Formula; Space group; Functional; Bulk resistivity at room temperature [μΩ cm]
B2 Ba1 Rh3; P6/mmm, No. 191; ML-r2SCAN meta-GGA; 15